ML estimates (not calculations).

[ML-r²SCAN] LaI2Cl (I4/m): bulk modulus B = 20.6 GPa
[ML-r²SCAN] Cu3Ni on amorphous ZrO2 (remark: a learned potential made the glass): work per unit area to separate the interface without relaxation = 1.36 J/m²
[ML-r²SCAN] (10-10) Y7MnCoBi4 surface (#189): work function = 3.69 eV
[ML-r²SCAN+rVV10] Fr4TiGa2Se7 (#12) (remark: without LO-TO splitting): highest Γ-point phonon frequency = 344 1/cm
[ML-r²SCAN+rVV10 with HSE06 band edges] Cr(110) on top of valentinite-type Sb2O3(100): electron injection barrier = 1.03 eV
[ML-GGA-PBEsol] SnSb2 (#227): ΔE_f = 0.09 eV/atom
[ML-r²SCAN+rVV10] Ga2O3-SnO2-ZnO-HfO2 glass (molar ratio 35.1:40.5:14.9:9.5) (remark: a learned potential made the glass): dens. = 6.15 g/cm^3
[ML-r²SCAN] Y2Ru (#139), neutral missing Y atom (v_Y), under yttrium-rich conditions: E_form = 2.68 eV